Surrogate-model predictions

Crystal; Space group; Case; Method; Result
zinc-blende ZnSe; F-43m; F on Se's site next to Sb on Zn's site; surrogate HSE; binding energy Eb (F_{Se}^{+} + Sb_{Zn}^{+} ⇌ (F_{Se}-Sb_{Zn})^{2+}, energy cost of separating the pair) 0.14 eV
zinc-blende SiGe; F-43m; F on Ge's site next to P on Si's site, an ordered alloy; ML-HSE; binding energy Eb (neutral pair from neutral constituents, energy cost of separating the pair) 1.7 eV
hexagonal La2O3; P-3m1; In on La's site next to Nb on La's site; ML-estimated HSE; binding energy Eb (In_{La}^{2-} + Nb_{La}^{2-} ⇌ (In_{La}-Nb_{La})^{4-}, energy cost of separating the pair) 0.04 eV
ordered Hf0.5Zr0.5O2; Pc; (Br_{O}–Al_{Hf}) defect complex, an ordered alloy; ML-predicted HSE; binding energy Eb (neutral pair from neutral constituents, energy cost of separating the pair) 5.42 eV